Surrogate-model predictions for materials that may not exist

compound	theory	remark	Young's modulus of elasticity [GPa]
amorphous Si83La17 oxynitride with 69% N	ML-r²SCAN+rVV10	a learned potential made the glass	158
a-(In2O3)0.408(ZnO)0.292(Ga2O3)0.131(SnO2)0.169	ML-r²SCAN+rVV10	a learned potential made the glass	110
W44Zr17Ti12Si27 metallic glass (at.%)	ML-DFT-r2SCAN	a learned potential made the glass; the modulus is about 15% above a fully relaxed glass's	181
a-Si35Sb19S46 (at.%)	ML-r²SCAN+rVV10	a learned potential made the glass	23.2
a-B0.89P0.11O1.09N0.34	ML-r²SCAN+rVV10	a learned potential made the glass	57
a-Pb20Si34As46 (at.%)	ML-r²SCAN+rVV10	a learned potential made the glass	42.3
a-(In2O3)0.571(TiO2)0.319(Bi2O3)0.109	ML-r²SCAN+rVV10	a learned potential made the glass	96
amorphous Ti44Sr34Si22 oxide	ML-r²SCAN+rVV10	a learned potential made the glass	76
a-SiO2–HfO2–Al2O3 (85.6 mol% SiO2, 11.3 mol% HfO2, 3.1 mol% Al2O3)	ML-r²SCAN+rVV10	a learned potential made the glass	70
amorphous Zr37Hf32Y31 oxide	ML-r²SCAN+rVV10	a learned potential made the glass	134
amorphous B60H33Al7 at 1.875 g/cm³	ML-r²SCAN+rVV10	a learned potential made the glass	148
a-B63N37 (at.%)	ML-DFT-r2SCAN	a learned potential made the glass; the modulus is about 15% above a fully relaxed glass's	191
a-(Al2O3)0.346(La2O3)0.192(ZrO2)0.308(HfO2)0.154	ML-r²SCAN+rVV10	a learned potential made the glass	117
amorphous Si75Se19Ba6 oxide	ML-r²SCAN+rVV10	a learned potential made the glass	54
amorphous Fe53Au47	ML-DFT-r2SCAN	a learned potential made the glass; the modulus is about 15% above a fully relaxed glass's	90
amorphous Sc73Nb27 oxide	ML-r²SCAN+rVV10	a learned potential made the glass	124
a-ZnO–GeO2–SnO2 (76 mol% ZnO, 19 mol% GeO2, 5 mol% SnO2)	ML-r²SCAN+rVV10	a learned potential made the glass	89
a-Hf0.65Y0.15Si0.11Zr0.09O1.35N0.38	ML-r²SCAN+rVV10	a learned potential made the glass	142
a-Ta2O5–HfO2–P2O5 (77.5 mol% Ta2O5, 19.8 mol% HfO2, 2.7 mol% P2O5)	ML-r²SCAN+rVV10	a learned potential made the glass	94
a-ZrO2-HfO2 (molar ratio 82:18)	ML-r²SCAN+rVV10	a learned potential made the glass	142
a-(ZnO)0.549(WO3)0.207(SiO2)0.207(In2O3)0.036	ML-r²SCAN+rVV10	a learned potential made the glass	68
amorphous Ta29As6Te58Se7	ML-r²SCAN+rVV10	a learned potential made the glass	32.0
Co40Fe37Zr13B10 metallic glass (at.%)	ML-DFT-r2SCAN	a learned potential made the glass; the modulus is about 15% above a fully relaxed glass's	142
a-Ga58B42 (at.%)	ML-DFT-r2SCAN	a learned potential made the glass; the modulus is about 15% above a fully relaxed glass's	106